# A fitted model's guesses (not calculations)

Calculations on cubic BN(110)/KCl(100) with ML-r2SCAN+rVV10 with HSE06 band edges yield a valence band offset of BN with respect to KCl of -0.1 eV. With ML-r2SCAN+rVV10 with HSE06 band edges, we obtain for AlAs(110)/Ga₂AsP(100) [zincblende (110)], coincidence cell 2 a valence band offset of AlAs with respect to Ga₂AsP of -0.5 eV. With ML-r2SCAN+rVV10 with HSE06 band edges, we obtain for Pm-3m BaSnO3(100) on R-3m NiBr2(0001) a valence band offset of BaSnO₃ with respect to NiBr₂ of 0.8 eV. With ML-r2SCAN+rVV10 with HSE06 band edges, we obtain for Lu₂O₃(110)/Sb₂Te₃(0001) a valence band offset of Lu₂O₃ with respect to Sb₂Te₃ of -1.6 eV. Calculations on Ba₃V₂O₈(0001)/BaS(100) with ML-r2SCAN+rVV10 with HSE06 band edges yield a valence band offset of Ba₃V₂O₈ with respect to BaS of -2.0 eV. With ML-r2SCAN+rVV10 with HSE06 band edges, we obtain for NdPdBi(100)/rhombohedral MoS₂(0001) (remark: 4f levels left out) a valence band offset of NdPdBi with respect to MoS₂ of 1.3 eV. Calculations on LaOCl(001)/tetragonal PbTiO₃(100) with ML-r2SCAN+rVV10 with HSE06 band edges yield a valence band offset of LaOCl with respect to PbTiO₃ of -2.5 eV. With ML-r2SCAN+rVV10 with HSE06 band edges, we obtain for Cs₂PbCl₆(111)/CaMg₂N₂(0001) a valence band offset of Cs₂PbCl₆ with respect to CaMg₂N₂ of -1.8 eV. Calculations on ZnO(101̄0)/BaO(100) with ML-r2SCAN+rVV10 with HSE06 band edges yield a valence band offset of ZnO with respect to BaO of -0.5 eV. Calculations on Amm2 BaTiO3(010) on P-4m2 HgCdTe2(001) [zincblende (100)] with ML-r2SCAN+rVV10 with HSE06 band edges yield a valence band offset of BaTiO₃ with respect to HgCdTe₂ of -2.3 eV. Calculations on PbS(100)/monoclinic BiVO₄(010) with ML-r2SCAN+rVV10 with HSE06 band edges yield a valence band offset of PbS with respect to BiVO₄ of 2.7 eV. Calculations on Pnma Ca3SiO(110) on P63mc ZnS(10-10) [4H polytype] with ML-r2SCAN+rVV10 with HSE06 band edges yield a valence band offset of Ca₃SiO with respect to ZnS of 2.8 eV. With ML-r2SCAN+rVV10 with HSE06 band edges, we obtain for rhombohedral CuAlO₂(011̄2)/BaSnO₃(100), coincidence cell 4 a valence band offset of CuAlO₂ with respect to BaSnO₃ of 2.1 eV. Calculations on cubic CdSe(110)/Ba₂CaWO₆(112) with ML-r2SCAN+rVV10 with HSE06 band edges yield a valence band offset of CdSe with respect to Ba₂CaWO₆ of 1.9 eV. Calculations on Fm-3m LiCl(100) on P42/mnm MgF2(110) with ML-r2SCAN+rVV10 with HSE06 band edges yield a valence band offset of LiCl with respect to MgF₂ of 3.0 eV. With ML-r2SCAN+rVV10 with HSE06 band edges, we obtain for Cmcm BaPdS2(110) on Fm-3m RbI(110) a valence band offset of BaPdS₂ with respect to RbI of 1.5 eV. With ML-r2SCAN+rVV10 with HSE06 band edges, we obtain for InBr(010)/TeO₃(101̄1) a valence band offset of InBr with respect to TeO₃ of 3.0 eV. With ML-r2SCAN+rVV10 with HSE06 band edges, we obtain for SrP(101̄0)/cubic HfO₂(111) a valence band offset of SrP with respect to HfO₂ of 3.7 eV. With ML-r2SCAN+rVV10 with HSE06 band edges, we obtain for P-3m1 MgI2(0001) on R-3m LaCuO2(01-12) a valence band offset of MgI₂ with respect to LaCuO₂ of -1.5 eV. Calculations on Fm-3m NaH(100) on Fd-3m Si(111) with ML-r2SCAN+rVV10 with HSE06 band edges yield a valence band offset of NaH with respect to Si of -2.2 eV. With ML-r2SCAN+rVV10 with HSE06 band edges, we obtain for PtAs₂(100)/BP(110) a valence band offset of PtAs₂ with respect to BP of 0.1 eV. Calculations on Ca₂SiO₄(100)/CaO(100) with ML-r2SCAN+rVV10 with HSE06 band edges yield a valence band offset of Ca₂SiO₄ with respect to CaO of -1.0 eV. With ML-r2SCAN+rVV10 with HSE06 band edges, we obtain for BaTe₃(001)/BaZnF₄(010) a valence band offset of BaTe₃ with respect to BaZnF₄ of 3.1 eV. Calculations on trigonal La₂O₃(0001)/BaMg₂As₂(0001) with ML-r2SCAN+rVV10 with HSE06 band edges yield a valence band offset of La₂O₃ with respect to BaMg₂As₂ of -2.7 eV.